Machine-learning estimates, not calculations

Q: What does ML-estimated DFT-HSE06 give for Re on Mo's site next to interstitial S in 2H-MoS2 (P63/mmc)?
A: The E_bind for neutral defects (energy cost of separating the pair) is 0.58 eV.

Q: What does ML-estimated DFT-HSE06 give for the hydrogen–copper complex (H(i)–Cu(i)) in β-gallia (C2/m)?
A: The E_bind for Cu(i)^2+ + H(i)^1+ → (Cu(i)-H(i))^3+ (energy cost of separating the pair) is -0.62 eV.

Q: What does estimated DFT-HSE06 give for the zirconium–sodium complex (Zr(Sn)–Na(Sn)) in alpha-stannous oxide (P4/nmm)?
A: The E_bind for Na(Sn)^1- + Zr(Sn)^0 → (Na(Sn)-Zr(Sn))^1- (energy cost of separating the pair) is 0.01 eV.

Task: estimate the ML-DFT-HSE06 result for Sb on Si's site next to interstitial F in zinc-blende SiGe (F-43m) (an ordered alloy).
Answer: E_bind for neutral defects (energy cost of separating the pair) 1.5 eV